Estimated by a model fitted to DFT

{"compound": "wurtzite BeO", "space_group": "P63mc", "system": "1NN complex of a single Mg atom replacing Be with a single H interstitial", "method": "ML-HSE06", "binding energy of the neutral pair [eV]": 0.27}
{"compound": "Mo", "space_group": "Im-3m", "system": "Mo-site I with an adjacent Mo vacancy, bcc", "method": "ML-estimated r2SCAN", "kinetic barrier to long-range diffusion [eV]": 1.69}
{"compound": "zinc-blende GaAs", "space_group": "F-43m", "system": "F on As's site next to Te on As's site", "method": "estimated HSE06", "fixed-charge binding energy (q = -1) [eV]": 1.11}
{"compound": "zircon-type ZrSiO4", "system": "In on Zr's site next to Mg on Si's site", "method": "estimated HSE06", "binding energy (attraction positive) for In_Zr(-1) + Mg_Si(-1) → In_Zr–Mg_Si(-2) [eV]": -0.05}
{"compound": "wurtzite AlN", "system": "C occupying one Al site immediately neighbouring a single Zn atom replacing Al", "method": "estimated HSE06", "binding energy for E_F pinned at the conduction band's bottom [eV]": -0.96}
{"compound": "monoclinic HfO2", "space_group": "P21/c", "system": "P on Hf's site next to interstitial Na", "method": "ML-HSE06", "charge-neutral pair binding energy [eV]": 2.58}
{"compound": "monoclinic ZrO2", "system": "Cl_i-F_i complex", "method": "surrogate HSE06", "binding energy (positive if they attract) (Cl_i(+1) + F_i(-1) → Cl_i–F_i(0)) [eV]": 0.78}
{"compound": "4H-SiC", "system": "single Sc atom replacing Si directly beside the Ag_Si substitutional defect", "method": "ML-estimated HSE06", "remark": "shallow levels aren't counted", "location of ε(-2/-3) above the valence band edge [eV]": 2.02}
{"compound": "wurtzite GaN", "system": "complex of Fe at a Ga site and substitutional Se on the N sublattice", "method": "surrogate HSE06", "charge-conserving binding energy for Fe_Ga(-1) + Se_N(+1) → Fe_Ga–Se_N(0) [eV]": 0.94}
{"compound": "rock-salt MgO", "system": "nitrogen replacing an oxygen atom beside beryllium at a magnesium site", "method": "ML-estimated HSE06", "pair binding energy (Be_Mg(0) + N_O(-1) → Be_Mg–N_O(-1)) [eV]": 0.62}
{"compound": "fluorite CaF2", "system": "vacancy-assisted Ba on Ca sites (with V_Ca) carrying total charge -2", "method": "ML-predicted HSE06", "migration barrier [eV]": 2.61}
{"compound": "c-In2O3", "system": "Nb on In's site next to Zn on In's site", "method": "estimated HSE06", "energy lowering upon pairing, Nb_In(+2) + Zn_In(0) → Nb_In–Zn_In(+2) [eV]": 0.38}